Learned estimates of DFT results for known or invented materials (not simulated directly):

With ML-r2SCAN meta-GGA, we obtain for GaAgSnF$_{6}$ [P2$_{1}$2$_{1}$2$_{1}$, orthorhombic] a m$_{e}$* of 1.2 m0.
Calculations on CaGe2VO7 [C2] with ML-r2SCAN+U yield a m$_{e}$* of 8 m0.
Calculations on Ba$_{3}$Mg$_{6}$Tl$_{3}$GeSb$_{3}$O$_{19}$ [R$\bar{3}$, rhombohedral] with ML-r2SCAN+rVV10 yield a m$_{e}$* of 0.9 m0.
With ML-r2SCAN+rVV10, we obtain for Rb$_{6}$Na$_{2}$Li$_{3}$Pu$_{2}$Rh$_{3}$Br$_{30}$ [P31c, trigonal] a m$_{e}$* of 13 m0.
With ML-r2SCAN+rVV10, we obtain for C13H17NO4 [P-1] a m$_{e}$* of 8 m0.
With ML-r2SCAN+U, we obtain for FrNiCoF$_{6}$ [Imma, orthorhombic] a m$_{e}$* of 9 m0.
Calculations on Nb$_{3}$V$_{2}$FeO$_{14}$ [Pbcn, orthorhombic] with ML-r2SCAN+U yield a m$_{e}$* of 2.5 m0.
Calculations on Cu$_{2}$AuV$_{3}$O$_{12}$ [C2/c, monoclinic] with ML-r2SCAN+U yield a m$_{e}$* of 5 m0.
With ML-r2SCAN+rVV10, we obtain for Zn$_{2}$SnTe$_{4}$ [P42$_{1}$2, tetragonal] a m$_{e}$* of 0.3 m0.
Calculations on IrGa$_{2}$GeO$_{6}$ [C2/c, monoclinic] with ML-r2SCAN+U yield a m$_{e}$* of 1.1 m0.
Calculations on LiYHgSe$_{3}$ [Cmcm, orthorhombic] with ML-r2SCAN+rVV10 yield a m$_{e}$* of 0.3 m0.
With ML-r2SCAN+U, we obtain for C$_{12}$H$_{21}$ClN$_{2}$O [P$\bar{1}$, triclinic] a m$_{e}$* of 7 m0.
With ML-r2SCAN meta-GGA, we obtain for KBa$_{6}$GdZr$_{2}$Ti$_{6}$O$_{24}$ [Cm, monoclinic] a m$_{e}$* of 0.9 m0.
With ML-r2SCAN+rVV10, we obtain for MgCd$_{2}$In$_{6}$S$_{12}$ [P2/m, monoclinic] a m$_{e}$* of 0.20 m0.
Calculations on Be4Po2TeSe [P4322] with ML-r2SCAN+rVV10 yield a m$_{e}$* of 0.4 m0.
With ML-r2SCAN meta-GGA, we obtain for ErRhBrO$_{2}$F [R3, rhombohedral] a m$_{e}$* of 1.6 m0.